Calculated results with some random noise added

zinc blende gallium phosphide, diffusion of phosphorus-site sulfur via phosphorus vacancies, charge state +2
functional: approximate HSE06
remark: The guest and the vacancy have formal charges of one sign, so they may repel, and be kept together only by the definition
Em (3D): 2.34 eV

zinc blende ZnS, diffusion of sulfur-site nitrogen via sulfur vacancies, charge state +1
functional: approximate HSE06
Em (3D): 2.82 eV